Values estimated by a neural network for possibly hypothetical materials (not calculations).

At the ML-r²SCAN level, the (01-15) surface of LiMoS2 (R-3m) (from the bulk band edges) shows an electron affinity (EA) of 3.39 eV.
At the ML-r²SCAN+rVV10 level, the SrTe2 (110) surface (Pa-3, no. 205) (from the bulk band edges) shows an electron affinity (EA) of 3.21 eV.